These calculated values have been blurred a little, so none is exact

monoclinic HfO2 (P21/c), aluminum substituting for hafnium paired with substitutional barium on the hafnium sublattice by approximate HSE06 → binding energy (positive if they attract) (Al_Hf(-1) + Ba_Hf(-2) → Al_Hf–Ba_Hf(-3)) 0.25 eV
wurtzite GaN, O substituting for N as a nearest neighbour of the Mn_Ga substitutional defect by approximate HSE06 → binding energy associated with Mn_Ga(0) + O_N(+1) → Mn_Ga–O_N(+1) 0.64 eV
4H-SiC, V_C-V_Si pair by approximate HSE06 (remark: v_Si can rearrange into a lower defect) → fixed-charge binding energy for v_C(+1) + v_Si(-1) → v_C–v_Si(0) 4.03 eV
InGaZnO4 (P2/m), Al substituting for Ga as a nearest neighbour of the Zn_Ga substitutional defect, an ordered alloy by approximate HSE06 → binding energy, neutral complex from neutral partners 0.16 eV
tetragonal rutile SnO2, O vacancy paired with interstitial H by approximate HSE06 (remark: the atom fills the vacancy) → charge-neutral pair binding energy -0.01 eV
silicon, nearest-neighbor pair of a Cl_i interstitial and tin substituting for silicon by approximate HSE06 → binding energy for all-neutral constituents 0.11 eV